WFe3Ni12 intermetallic (space group P4/mmm); ML-r2SCAN meta-GGA; Poisson's ratio σ: 0.295
Sc2CuGa9 intermetallic (space group P4/mmm); ML-r2SCAN meta-GGA; Poisson's ratio σ: 0.335
Ca3Zn4Sn2 intermetallic (space group P-62m); ML-r2SCAN meta-GGA; Poisson's ratio σ: 0.240
CaZrLa2O7 (space group C2); ML-r²SCAN+U; Poisson's ratio σ: 0.326
TlMo2O2Cl7 (space group P-1); ML-r²SCAN+U+rVV10; Poisson's ratio σ: 0.297
HgC4N3H5Br2 (space group P2_1/m); ML-r²SCAN+rVV10; Poisson's ratio σ: 0.341
La6MgN5 (lanthanum magnesium nitride) (space group C2/m); ML-r²SCAN+rVV10; Poisson's ratio σ: 0.277
ZrAl2Ga5 (space group I4/mmm); ML-r2SCAN meta-GGA; Poisson's ratio σ: 0.361
LaCoZrO6 (space group P-31c); ML-r²SCAN+U; Poisson's ratio σ: 0.337
LaHf5Ge8 (space group R3); ML-r2SCAN meta-GGA; Poisson's ratio σ: 0.264
Li8Mg2Zr4PdRh (space group C2/m); ML-r2SCAN meta-GGA; Poisson's ratio σ: 0.268
Li6MgF8 (space group R-3); ML-r2SCAN meta-GGA; Poisson's ratio σ: 0.248
Mg10Hf3O14Cl4 (space group Pnnm); ML-r2SCAN meta-GGA; Poisson's ratio σ: 0.241
C10H14Te2ClS (space group P-1); ML-r²SCAN+rVV10; Poisson's ratio σ: 0.293
Y6HfMgSc4AlIr2 (space group I-4m2); ML-r2SCAN meta-GGA; Poisson's ratio σ: 0.313
W5Al6 intermetallic (space group Cmmm); ML-r2SCAN meta-GGA; Poisson's ratio σ: 0.280